Properties predicted by machine learning for possibly hypothetical materials:

ML-r2SCAN+rVV10 predicts that the (100) surface of MgZn5As4 in I41cd has a valence band maximum below the vacuum level of 4.7 eV.
ML-r2SCAN+rVV10 predicts that the (21-34) surface plane of Y6MoO12 in R-3, #148 has a surface formation energy of 1.4 J/m2.
ML-r2SCANh gives Zn2SiS4 in C2 (remark: without LO-TO splitting) a highest-frequency Γ mode without LO–TO splitting of 544 1/cm.
ML-r²SCAN gives MgPbRu2O7 in P21/c, #14 a r2SCAN electronic dielectric constant of 12.
ML-r2SCAN+U and HSE06 gives K5Ti2F12 in P1, #1 a clamped-ion dielectric permittivity ε(∞) of 2.0.
ML-r²SCAN predicts that Ca4Ag in C2/m has a modulus of rigidity of 9 GPa.
ML-r2SCAN+rVV10 with HSE06 band edges predicts that I-42d CuGaSe2(101) on P4mm BaTiO3(100) has a valence band offset ΔEv (positive if lower in BaTiO3) of 2.2 eV.
ML-r2SCAN with HSE06 band edges gives the Ho_{Sr} defect in strontium oxide in Fm-3m, #225 (remark: further charges may be stable; 4f levels left out) an ε(+/0) − Ev of 4.8 eV.
ML-r²SCAN predicts that Y4Mg2Si3Sn in P4/mbm has an intrinsic resistivity at 300 K of 50 uOhm cm.
ML-HSE predicts that the (101) surface plane of CdSiN2 in I-42d, #122 (from the bulk band edges) has a valence band maximum below the vacuum level of 5.2 eV.
ML-r2SCAN+rVV10 predicts that the (100) surface plane of K2NdReO6 in Fm-3m, #225 (remark: 4f levels left out) has a valence band maximum below the vacuum level of 4.3 eV.
ML-r2SCAN+rVV10 with HSE06 band edges gives the interface between Sb(0001) and BN(110) (zinc blende structure) an n-type SBH of 2.4 eV.